Values estimated by a neural network for known or invented materials

| compound | space group | theory | gap to the next-higher conduction band [eV] |
|---|---|---|---|
| tetragonal CaGeKS7V | P4/mmm | ML-r2SCAN+rVV10 | 0.05 |
| Mn2Sc2S5 | P-4m2 | ML-r2SCAN+rVV10 | 0.28 |
| monoclinic Cs3SiTe3 | C2/m | ML-r2SCAN+rVV10 | 0.40 |
| tetragonal potassium rubidium lead chloride (KRbPbCl4) | I4mm | ML-r2SCAN+rVV10 | 0.02 |
| monoclinic ordered Cs0.5Rb0.5SbS2 | C2 | ML-r2SCAN+rVV10 | 0.41 |
| rhombohedral potassium lithium bismuth bromide (K2LiBiBr6) | R3 | ML-r2SCAN+rVV10 | 0.40 |
| monoclinic magnesium tin vanadium oxide (Mg2SnV2O8) | C2/c | ML-r²SCAN | 0.01 |
| triclinic Br2H28N2O12Se28 | P-1 | ML-r2SCAN+rVV10 | 0.09 |